Machine-learning estimates for known or invented materials:

- SrSnTeSeS6 in R3, As on S's site, in the growth that favours it most: ML-r2SCAN+rVV10 with HSE06 band edges (remark: further charges may be stable) formation energy with Fermi level in mid gap 1.6 eV
- SrBe2N2 in I4/mcm, O on N's site, in the growth that favours it most: ML-r2SCAN with HSE06 band edges (remark: further charges may be stable) formation energy with Fermi level in mid gap -0.4 eV
- Ca₃Co(CN)₃ in P6₃/m, Ca vacancy, under the most favorable growth conditions for the defect: ML-r2SCAN with HSE06 band edges (remark: further charges may be stable) formation energy with Fermi level in mid gap 2.0 eV
- Hf2(CN2)N2 in P-3m1, Sr on Hf's site: an ML model of the study of a defect (r2SCAN, against HSE06's band edges) (remark: further charges may be stable) defect's formation energy in mid-gap, under the growth that favours it 2.6 eV
- BaTi₄O₉ in Pmmn, Na interstitial: an ML model of the study of a defect (r2SCAN, against HSE06's band edges, with one trapped carrier's self-interaction removed) (remark: further charges may be stable) defect's formation energy in mid-gap, under the growth that favours it -0.7 eV
- YInO₂Se in P2₁/m, Zr dopant on an In site, under the most favorable growth conditions for the defect: ML-r2SCAN with HSE06 band edges (remark: further charges may be stable) formation energy with Fermi level in mid gap 0.4 eV
- Li₃P₇ in P2₁2₁2₁, Si dopant on a P site, under the most favorable growth conditions for the defect: ML-r2SCAN with HSE06 band edges (remark: further charges may be stable) formation energy with Fermi level in mid gap 1.0 eV
- Cu₂GaAlO₄ in P3̄m1, Mg dopant on an Al site, under the most favorable growth conditions for the defect: ML-r2SCAN with HSE06 band edges (remark: further charges may be stable) formation energy with Fermi level in mid gap -0.2 eV